The (1 0 0) face of tetragonal Sr₄BiSnO (I4mm) was studied in ML-r²SCAN+rVV10, where its scalar surface stress ½ Tr f (positive if tensile) equals 0.4 N/m.
Within ML-r2SCAN, the (0 1 0) face of orthorhombic MgSc₄N₅ (Immm) is found to have a scalar surface stress ½ Tr f (positive if tensile) of 2.6 N/m.
Within ML-r2SCAN, the (1 1 2) face of triclinic HfIn₄Fe₂Co (P1) is found to have a scalar surface stress ½ Tr f (positive if tensile) of 1.5 N/m.
Within ML-r2SCAN, the (0 0 1) face of monoclinic dimagnesium diborate (P2₁/c) is found to have a scalar surface stress ½ Tr f (positive if tensile) of 0.4 N/m.